At the ML-r2SCAN+rVV10 level, Pm-3m LaZn(110) on P63/mmc Mg(10-11), fit 3 (remark: this method failed a lab check) shows a work of separation of 1.6 J/m².